Surrogate-model predictions for materials that may not exist

Crystal	Space group	Case	Method	Remark	Ionization energy [eV]
Tl₄Ti₃O₁₂	P1̄	(112) facet, from the bulk band edges	ML-r²SCAN	-	6.90
MgSi₂O₅	C2/c	(100) facet, from the bulk band edges	ML-r²SCAN	-	7.36
dysprosium oxychloride	Pmmn	(001) facet, from the bulk band edges	ML-HSE06	4f levels left out	8.75
SrAs2O4	C2/m	(001) surface, from the bulk band edges	ML-HSE06	-	6.34
MgGe₂O₅	C2/c	(100) facet, from the bulk band edges	ML-HSE06	-	8.33
Fr₂RbCO₃F	Pmmm	(001) facet, from the bulk band edges	ML-HSE06	-	4.16
MgBe₆C₂N₂	R3̄m	(022̄1) facet, from the bulk band edges	ML-r²SCAN	-	3.63
Mg₃Ga₂P₄	Pnnm	(010) facet, from the bulk band edges	ML-r²SCAN+rVV10	-	4.37